Compound & Space group & Case & Functional & Result \\
\hline
HfVO$_{4}$ & C2/m, #12 & at 300 K & ML-r2SCAN+U & lattice thermal conductivity in 100 nm grains 4.6 W/(m K) \\
Na$_{2}$MgGe & P$\bar{4}$3m, #215 & - & ML-DFT (r2SCAN) & largest clamped film e31f 0.163 C/m² \\